ML-DFT-r2SCAN gives the YIr/InAs(110) metal-semiconductor junction an interface energy per unit area of -0.33 J m-2.
ML-r²SCAN+rVV10 with HSE06 band edges gives Fm-3m Ag(111) on P63/mmc MnTe(11-20) (remark: this method failed a lab check) a Schottky barrier Φ$_n$ of 0.62 eV.
ML-r²SCAN+rVV10 predicts that rubidium scandium telluride (RbScTe$_3$) (P-1) has a B$_0$ of 20.5 GPa.
ML-r²SCAN+rVV10 gives PdS(101) on top of SiGe(110) (remark: this method failed a lab check) a separation work of 1.95 J m-2.
ML-DFT-HSE06 gives glassy Ga–Si–Te–S (5 at.% Ga, 59 at.% Si, 8 at.% Te and 28 at.% S) (remark: a learned potential made the glass) a predicted bandgap without tail states of 2.05 eV.
ML-DFT-r2SCAN predicts that intermetallic Tb$_2$ScNi$_6$Al$_9$ (P6/mmm) has a bulk resistivity at room temperature of 19.4 μΩ-cm.
ML-r²SCAN+rVV10 gives MgF$_2$(101) on top of GeF$_2$(011), lattice match 2 (remark: this method failed a lab check) a separation work of 0.52 J m-2.
ML-r²SCAN+rVV10 with HSE06 band edges predicts that P-6m2 MoP(0001) on P4/nmm NdOCl(001) (remark: this method failed a lab check; 4f levels left out) has a Schottky barrier Φ$_n$ of 1.73 eV.
ML-DFT-HSE06 gives Sc$_3$AlTe$_3$S$_3$ (I4/mmm) a predicted electronic band gap of 0.83 eV.
ML-DFT-r2SCAN predicts that amorphous Si66Ba22La12 oxynitride with 16% N (remark: a learned potential made the glass) has a DC dielectric constant of 10.0.
ML-DFT-r2SCAN gives glassy aluminum yttrium silicon oxide (Y/(Al+Y+Si) = 0.24, Si/(Al+Y+Si) = 0.23) (remark: a learned potential made the glass) a ΔE$_{form}$ of -3.25 eV per atom.
ML-r²SCAN+rVV10 with HSE06 band edges gives 1L-HfSe$_2$/Sc(0001) (remark: this method failed a lab check) a Schottky barrier Φ$_n$ of 0.16 eV.
ML-RPBE gives a (122)-oriented surface of niobium tantalum nitride (NbTa$_3$N) (Pmn2$_1$) a H adsorption energy (RPBE) of -1.05 eV.
ML-DFT-r2SCAN gives intermetallic NbNiGa (F-43m) (remark: without LO-TO splitting) a highest phonon wavenumber at q = 0 (without LO–TO splitting) of 266 cm^-1.
ML-DFT-r2SCAN predicts that Al$_2$O$_2$Te (Pnma) has a formation enthalpy of -2.32 eV per atom.
ML-r²SCAN+rVV10 predicts that amorphous Nb83Y13Al4 oxide (remark: a learned potential made the glass) has a Young's modulus (Y) of 73 GPa.
ML-r²SCAN+U gives the copper–tantalum anti-site defect pair in copper tantalum oxide (CuTa$_2$O$_6$) (P4$_2$/mnm) (charge: 0) a formation energy of a close antisite pair of 0.99 eV.
an ML model of the study of a defect (r²SCAN+rVV10, against HSE06's band edges) predicts that interstitial Fe in GeAsSe (Pnna) (remark: further charges may be stable) has a formation energy of the defect with the Fermi level at mid-gap, under growth conditions that favour it of 1.85 eV.
ML-r²SCAN+rVV10 gives TiSnS (2L) (remark: this method failed a lab check) an interfacial work of separation of 0.437 J m-2.
ML-r²SCAN+rVV10 with HSE06 band edges predicts that P63/mmc PdTe(10-10) on Cmce BaSiN2(010) (remark: this method failed a lab check) has a Schottky barrier Φ$_n$ of 3.79 eV.
ML-DFT-r2SCAN predicts that glassy Zr–C–N–H (51 at.% Zr, 15 at.% C, 25 at.% N and 9 at.% H, 2.764 g/cc) (remark: a learned potential made the glass) has a DC dielectric constant of 17.2.
ML-DFT-HSE06 predicts that a (111)-oriented surface of Tb(SO$_4$)F·H$_2$O (P2$_1$/c) (from the bulk band edges) (remark: 4f levels left out) has an ionization potential of 9.01 eV.
ML-r²SCAN, quasi-harmonic to first order gives HfGe$_3$N$_4$ (C2/m) a mean linear thermal expansion coefficient at 300 K from r2SCAN of 6.0 ppm/K.
ML-r²SCAN+rVV10 predicts that a (211)-oriented surface of intermetallic PdPt (P4/mmm) has a surface energy of 2.23 J m-2.
ML-DFT-r2SCAN gives amorphous Co35Fe48Ge17 (remark: a learned potential made the glass; the modulus is about 15% above a fully relaxed glass's) a Young's modulus (Y) of 141 GPa.
ML-DFT-r2SCAN predicts that calcium titanium oxide (Ca$_4$TiO$_5$) (C2/m) has a plasma energy ħω_p of 1.71 eV.
ML-r²SCAN with HSE06's shift gives amorphous Ti79Pd16Si5 oxide (remark: a learned potential made the glass; this method failed a lab check) a predicted optical band gap (Tauc) of 3.77 eV.
ML-DFT-r2SCAN gives a dilute Rh solute in Ir (Fm-3m) a solution energy relative to the elemental solute of -0.09 eV.
ML-r²SCAN+rVV10 with HSE06 band edges gives Ir(111) on LaInO3(010) (orthorhombic perovskite structure) a Schottky barrier Φ$_n$ of 2.16 eV.
ML-r²SCAN+rVV10 predicts that Fd-3m YRh2(100) on P21/c La2SiO5(010), fit 2 (remark: this method failed a lab check) has a separation work of 1.51 J m-2.
ML-r²SCAN with HSE06's shift predicts that glassy SiCaON (33.5 at.% Si, 7.9 at.% Ca, 26.4 at.% O and 32.3 at.% N) (remark: a learned potential made the glass; this method failed a lab check) has a predicted optical band gap (Tauc) of 5.04 eV.
ML-r²SCAN with hybrid band edges gives the Ge–a-Al$_{0.9}$Ho$_{0.1}$O$_{1.29}$N$_{0.14}$ interface (remark: a learned potential made the glass; this method failed a lab check; 4f levels left out) a conduction band discontinuity (barrier for electrons) of 2.60 eV.